Approximate values from a learned model (not calculations)

Calculations on amorphous silicon aluminum oxynitride (Si0.81Al0.19O0.408N0.998) with ML-r2SCAN with HSE06's shift (remark: a learned potential made the glass; this method failed a lab check) yield an estimated band gap energy by the Tauc method of 4.89 eV.

Calculations on Al2Ge2O7(010) surface (P21/c, #14) (from the bulk band edges) with ML-hybrid DFT (HSE06) yield an E_vac − E_VBM of 9.10 eV.

With ML-DFT (r2SCAN), we obtain for tin niobium boride (Sn3NbB6) (C2/m, #12) a rigidity modulus of 51 GPa.

With ML-r2SCAN+rVV10, we obtain for CdScFrPo2Te(130) surface (Cmcm, #63) an E_vac − E_VBM of 4.37 eV.

With ML-DFT (r2SCAN), we obtain for the Hf-Zr-In compound HfZr2In6 (P3m1, #156) an estimated E_gap of 0.00 eV.

Calculations on barium zirconium vanadium oxide (Ba8Zr7VO24) (I4/mmm, #139) with ML-DFT (r2SCAN) yield a me* of 2.33 m_e.

With ML-r2SCAN, averaged at 300 K, over all directions, we obtain for MgHgBe2S4 (I-42m) a direction-averaged hole mass of 0.97 m_e.

With ML-r2SCAN+rVV10, we obtain for CaF2(111) with a TaRu(101) overlayer, fit 2 (remark: this method failed a lab check) a work of separation per unit area of 0.87 J/m².

Calculations on the (14-50) surface plane of scandium indium oxide (Sc3InO6) (R-3, #148) with ML-DFT (r2SCAN) yield an E_vac − E_VBM of 5.64 eV.

With ML-DFT (r2SCAN), we obtain for the (010) surface of YAsO4 (C2/c) an E_vac − E_VBM of 8.09 eV.

With ML-r2SCAN on a learned potential's paths, we obtain for N diffusion via vacancies in platinum nitride (Pt3N) (P6322, #182) (path: the easiest) an Em of 1.56 eV.

With ML-DFT (r2SCAN), we obtain for platinum containing dissolved lanthanum at 600 kelvin a grain boundary segregation free energy of -1.40 eV.

With ML-DFT (r2SCAN), we obtain for YMg2In2Si4Pt(110) surface (Cmmm, #65) a work function Φ of 3.96 eV.

With ML-r2SCAN with HSE06 band edges, we obtain for a Fe3Si/Ge(110) Schottky junction (remark: this method failed a lab check) an n-type Schottky barrier height of 0.47 eV.

With ML-HSE06 + spin-orbit coupling, we obtain for the ZnSe/GaP1−xSbx (x = 0.375) interface, pseudomorphic on GaAs(001) (remark: this method failed a lab check) a CBM of GaP0.625Sb0.375 relative to ZnSe of 0.26 eV.

With ML-r2SCAN+rVV10, we obtain for the (201) surface of Zn4GeAs2P2 (P213) (from the bulk band edges) an E_vac − E_VBM of 4.96 eV.